Surrogate-model predictions for possibly hypothetical materials:

| crystal | space group | functional | mean electron mass [m_e] |
|---|---|---|---|
| calcium monoaluminate (CaAl2O4) | P3m1 | ML-HSE | 0.46 |
| PbGaO(BO3) | Pnma | ML-HSE06 with spin-orbit coupling where it matters, over all directions | 0.93 |
| TiCr3Ag3Bi4S14 | Cm | ML-r2SCAN, without spin-orbit coupling, over all directions | 2.58 |
| IrCSe | Pbca | ML-r²SCAN | 0.81 |
| ZrAg2K2Se4 | C222 | ML-r2SCAN+rVV10 | 0.43 |
| C8H8BrNO | Cc | ML-r2SCAN+rVV10 | 5.2 |
| GeNF | P21/c | ML-r²SCAN | 0.44 |
| KGdSe2O8 | P-3m1 | ML-r²SCAN | 0.78 |
| ScLiAs2O7 | R3m | ML-r²SCAN | 0.59 |
| K4Rb2AlGe2As3 | P63/mmc | ML-r2SCAN+rVV10 | 0.34 |
| LaAgCaSe3 | Cmcm | ML-r²SCAN | 0.88 |
| Cr2CuSrO8 | P-1 | ML-r²SCAN | 12.0 |
| BaMg2Si2O7 | C2/c | ML-r²SCAN | 0.45 |
| AlCuF4 | C2/m | ML-r2SCAN+rVV10 | 0.76 |
| GaAlHfO5 | P-1 | ML-r²SCAN | 0.46 |
| Mo2AgK3O8 | P-3m1 | ML-r²SCAN | 6.1 |
| Rb2Na2CeO4 | P1 | ML-r²SCAN | 32 |
| GeSO3 | P21/c | ML-r2SCAN+rVV10 | 1.55 |
| InVK2F8 | Cmmm | ML-r²SCAN | 31 |
| Zr2K3P5S18 | Cc | ML-r2SCAN+rVV10 | 5.0 |
| zinc orthosilicate (Zn2SiO4) | P4122 | ML-r2SCAN+rVV10 | 0.34 |
| Li8PuCdCl14 | I41/a | ML-r²SCAN | 26.3 |
| ZnSrSSe | P-1 | ML-r²SCAN | 0.28 |
| C16H18O6 | P-1 | ML-r2SCAN+rVV10 | 5.0 |